According to ML-r2SCAN meta-GGA, Nd3CuGeS7 (No. 173) has a largest longitudinal g of 104 mV m/N.

According to ML-r2SCAN meta-GGA, Ti8Si (Fmm2) has a transverse sound speed of 3.34 km/s.

At the ML-r2SCAN meta-GGA level, Au3Ru4Al (P4/mmm) shows an interband ε2 (0.75 eV) of 72.

According to ML-r2SCAN meta-GGA, Ni5SnYb (P4/mmm) has a resistivity times mean free path along worst axis of 19.1 ×10⁻¹⁶ Ω m².

According to ML-r²SCAN+U, NiScGaO4 (No. 74) has an elastic constant (C11) of 307 GPa.

At the ML-r²SCAN+rVV10 shifted to the HSE06 gap level, CsGaP2O7 (C2) shows an efficiency of an ideal solar cell 0.5 μm thick by direct absorption of 0.0 %.

According to ML-r2SCAN meta-GGA, a neutral O vacancy in CsHgO (I4/mmm) (O-rich) has a change of net moment of -0.01 μB.

According to ML-r²SCAN+U, Co7O2(VO6)(VO4) (Imma) has an electron mass (along c) of 7.9 m_e.

According to ML-r²SCAN+rVV10, I-42d ZnSnAs2(110) on P21 HfZrO4(001) [ferroelectric hafnia (100)] has an interface dipole of 0.08 eV.

At the ML-r2SCAN meta-GGA level, a neutral O vacancy in Sr3MoO6 (R3) (O-rich) shows a change of net moment of 1.89 μB.

At the ML-r2SCAN meta-GGA level, BaBiTaS6 (P-1) shows an elastic constant (C33) of 50 GPa.

At the ML-r2SCAN meta-GGA level, Ba3Rh4Zn4 (No. 71) shows a states at the Fermi level of 0.349 per eV per atom.